Rough figures, taken from calculations and perturbed at random.

In this work, the migration energy (E$_{m}$) for three-dimensional transport for chromium interstitial migration in ZnTe (zinc telluride) (+1 charge state, unpaired electrons: 5) at the approximate r2SCAN level is 0.3 eV.
The (0 0 1) in-plane migration barrier that approximate HSE06 assigns to nitrogen interstitial migration in WS$_{2}$ (tungsten disulfide) (P6$_{3}$/mmc, hexagonal, bulk 2H, -1 charge state) is about 2.53 eV.
We report the approximate HSE06 migration energy (E$_{m}$) for three-dimensional transport for arsenic interstitial migration in Ge (germanium) (+1 charge state) as 0.10 eV.
Note that the approximate HSE06 migration energy (E$_{m}$) for three-dimensional transport for chromium interstitial migration in Si (silicon) (+1 charge state, unpaired electrons: 5) is 1.23 eV.
Using approximate r2SCAN, we find that the migration energy (E$_{m}$) for three-dimensional transport for platinum interstitial migration in C (carbon) (Fd$\bar{3}$m, cubic, diamond-cubic, neutral) is about 4.9 eV.
Approximate r2SCAN | bromine interstitial migration in ordered Si$_{0.5}$Ge$_{0.5}$ (F$\bar{4}$3m, cubic, ordered zinc-blende, -1 charge state) | migration energy (E$_{m}$) for three-dimensional transport | 1.26 eV
For the migration energy (E$_{m}$) for three-dimensional transport of Cr migration by the interstitial mechanism in SiC (F-43m, 3C, charge +1, unpaired electrons: 5), approximate r2SCAN yields about 3.30 eV.
Property: (0 0 1) in-plane migration barrier; system: ruthenium interstitial migration in ordered In$_{0.5}$Ga$_{0.5}$As (P$\bar{4}$m2, tetragonal, ordered zinc-blende, +1 charge state, unpaired electrons: 1) (remark: The search reached its limit of time before it had tried every likely hop, so a lower path is likelier than usual); approximate HSE06 value: 0.36 eV.
The approximate r2SCAN data give the (0 0 1) in-plane migration barrier for vacancy-assisted diffusion of substitutional sulfur on oxygen sites in TiO$_{2}$ (titanium dioxide) (P4$_{2}$/mnm, tetragonal, rutile, +2 charge state) as 2.27 eV.
In this work, the migration energy (E$_{m}$) for three-dimensional transport for vanadium migration by the interstitial mechanism in SiGe (F-43m, ordered zinc-blende, charge +2, unpaired electrons: 3) at the approximate HSE06 level is about 0.8 eV.
For carbon interstitial migration in Cu (copper), approximate r2SCAN gives the migration energy (E$_{m}$) for three-dimensional transport as 1.00 eV.
Evaluating the (0 0 1) in-plane migration barrier for tantalum interstitial migration in AlN (aluminum nitride) (+2 charge state, unpaired electrons: 1) with approximate r2SCAN gives about 1.9 eV.
